# Approximate values from a learned model for possibly hypothetical materials

We ran ML-r2SCAN with HSE06 band edges on the C_O defect in Al4ZnO7 (space group C2/c) (under the most favorable growth conditions for the defect) (remark: further charges may be stable) and found that its defect formation energy at mid-gap is 4.63 eV.
We ran ML-r2SCAN with HSE06 band edges on Ga vacancy in Ga4V2O11 (space group P-1) (in the growth that favours it most) (remark: further charges may be stable) and found that its defect formation energy at mid-gap is 3.99 eV.
We ran ML-r2SCAN+rVV10 with HSE06 band edges on the Ca_Bi defect in ordered Bi2Se0.75Te2.25 (space group P-1) (under the most favorable growth conditions for the defect) (remark: further charges may be stable) and found that its defect formation energy at mid-gap is 0.38 eV.
We ran ML-r2SCAN with HSE06 band edges on the F_i defect in Gd3K4Ge2F21 (space group Pm-3m) (under the most favorable growth conditions for the defect) (remark: further charges may be stable) and found that its defect formation energy at mid-gap is -0.29 eV.
When O on Sb's site in Hf2Sb2S7 (space group Imm2) (in the growth that favours it most) is calculated with ML-r2SCAN+rVV10 with HSE06 band edges (remark: further charges may be stable), the defect formation energy at mid-gap is 1.92 eV.
We ran ML-r2SCAN with HSE06 band edges on the N_O defect in brownmillerite-type Al2Ca2O5 (under the most favorable growth conditions for the defect) (remark: further charges may be stable) and found that its defect formation energy at mid-gap is 1.47 eV.
When Ga on Ti's site in TiO2 (space group I41/amd) (in the growth that favours it most) is calculated with ML-r2SCAN with HSE06 band edges (remark: further charges may be stable), the defect formation energy at mid-gap is 0.88 eV.
We ran ML-r2SCAN with HSE06 band edges on the Mn_Sn defect in Mo3SnCuSeO13 (space group P-4) (under the most favorable growth conditions for the defect) (remark: further charges may be stable) and found that its defect formation energy at mid-gap is 0.47 eV.
We ran ML-r2SCAN+rVV10 with HSE06 band edges on the Co_Zn defect in ordered Cd0.5Zn0.5Te (space group P-4m2) (under the most favorable growth conditions for the defect) (remark: further charges may be stable) and found that its defect formation energy at mid-gap is 0.33 eV.
When the S_Sb defect in Ti2CsSbO6 (space group P-3) (under the most favorable growth conditions for the defect) is calculated with ML-r2SCAN+rVV10 with HSE06 band edges (remark: further charges may be stable), the defect formation energy at mid-gap is 1.64 eV.
We ran ML-r2SCAN with HSE06 band edges on the Ta_Dy defect in M-TaDyO4 (under the most favorable growth conditions for the defect) (remark: further charges may be stable) and found that its defect formation energy at mid-gap is -1.07 eV.
When Hf on Zn's site in Mg6ZnVO8 (space group P4/mmm) (in the growth that favours it most) is calculated with ML-r2SCAN with HSE06 band edges (remark: further charges may be stable), the defect formation energy at mid-gap is 2.20 eV.